Compound & Method & Remark & Schottky barrier Φ$_{n}$ [eV] \\
\hline
hexagonal AuSn(0001)/tetragonal Rb$_{2}$CaH$_{4}$(001) interface & ML-r²SCAN+rVV10 with HSE06 band edges & this method failed a lab check & 1.52 \\
cubic LaH$_{2}$(110)/brownmillerite-type Ca$_{2}$Al$_{2}$O$_{5}$(010) interface & ML-r²SCAN+rVV10 with HSE06 band edges & this method failed a lab check & 0.90 \\